ML estimates for possibly hypothetical materials (not simulated directly)

Crystal & Theory & Remark & Effective metal work function [eV] \\
\hline
interface between SbSr and a-ZrO₂ & ML-r2SCAN meta-GGA & a learned potential made the glass; this method failed a lab check & 3.65 \\
interface between RuV and a-ZrO₂ & ML-r2SCAN meta-GGA & a learned potential made the glass; this method failed a lab check & 4.14 \\
crystalline TaZrC2 on amorphous HfSiO4 with 4.5 O/nm² between them & ML-r2SCAN meta-GGA & a learned potential made the glass; this method failed a lab check & 3.93 \\
interface between CaTc and a-ZrO₂ & ML-r2SCAN meta-GGA & a learned potential made the glass; this method failed a lab check & 3.56 \\
interface between Ni₃W and a-ZrO₂ & ML-r2SCAN meta-GGA & a learned potential made the glass; this method failed a lab check & 4.30 \\
interface between largely disordered TiMn and a-Al₂O₃ & ML-r2SCAN meta-GGA & a learned potential made the glass; this method failed a lab check & 3.71 \\
interface between Sb₃Hf and a-ZrO₂ & ML-r2SCAN meta-GGA & a learned potential made the glass; this method failed a lab check & 4.16 \\
interface between AgPb and a-HfO₂ & ML-r2SCAN meta-GGA & a learned potential made the glass; this method failed a lab check & 4.08 \\